Within ML-r2SCAN with HSE06 band edges, the AlGaN2(10-10)/TiFe interface (remark: this method failed a lab check) is found to have an electron barrier of 1.35 eV.
Al diffusion via vacancies in AgZn2Al (R-3m, #166) (path: the easiest) was studied in ML-r2SCAN on a learned potential's paths, where its migration barrier equals 0.67 eV.
Within ML-BEEF-vdW, on RPBE's structures, a Pd6Tl2H(001) slab (P4/mmm, #123) is found to have an adsorption energy of COOH by BEEF-vdW of -0.54 eV.
the Ga0.75In0.25Sb/Ga0.6875In0.3125Sb interface grown on InP(001) was studied in ML-HSE06 with spin–orbit coupling (remark: this method failed a lab check), where its electron barrier from the first layer into the second equals -0.04 eV.